Values estimated by a neural network for possibly hypothetical materials:

| Crystal | Functional | Remark | Result |
|---|---|---|---|
| In0.625Ga0.375As0.875Sb0.125/In0.5625Al0.4375P on InP(001) | ML-HSE06 + SOC | this method failed a lab check | valence band lineup (In0.625Ga0.375As0.875Sb0.125 measured from In0.5625Al0.4375P) 0.7 eV |
| ZnMgSe (12.5% Zn)/MgS0.3125Se0.1875Te0.5 interface (substrate: GaSb(001)) | ML-HSE06 + SOC | this method failed a lab check | valence band lineup (Zn0.125Mg0.875Se measured from MgS0.3125Se0.1875Te0.5) -0.6 eV |
| In0.3125Ga0.6875As0.75Sb0.25/MgS interface (substrate: InP(001)) | ML-HSE06 + SOC | this method failed a lab check | valence band lineup (In0.3125Ga0.6875As0.75Sb0.25 measured from MgS) 2.4 eV |
| In0.75Al0.25As0.9375P0.0625/In0.1875Al0.0625Ga0.75As on Zn0.0625Mg0.9375Se(001) | ML-HSE06 + SOC | this method failed a lab check | valence band lineup (In0.75Al0.25As0.9375P0.0625 measured from In0.1875Al0.0625Ga0.75As) -0.2 eV |
| AlAsP (56.25% P)/Al0.1875Ga0.8125As0.3125P0.6875 interface (substrate: In0.0625Ga0.9375As(001)) | ML-HSE06 + SOC | this method failed a lab check | valence band lineup (AlAs0.4375P0.5625 measured from Al0.1875Ga0.8125As0.3125P0.6875) -0.5 eV |
| InAlAs (62.5% In)/In0.125Ga0.875As0.125Sb0.875 interface (substrate: GaAs(001)) | ML-HSE06 + SOC | this method failed a lab check | valence band lineup (In0.625Al0.375As measured from In0.125Ga0.875As0.125Sb0.875) -1.1 eV |
| GaAsSb (62.5% Sb)/InAlAs (25% In) interface (substrate: In0.25Al0.75As(001)) | ML-HSE06 + SOC | this method failed a lab check | valence band lineup (GaAs0.375Sb0.625 measured from In0.25Al0.75As) 1.1 eV |
| InAs/In0.625Ga0.375As0.1875P0.8125 interface (substrate: GaAs0.125Sb0.875(001)) | ML-HSE06 + SOC | this method failed a lab check | valence band lineup (InAs measured from In0.625Ga0.375As0.1875P0.8125) 0.1 eV |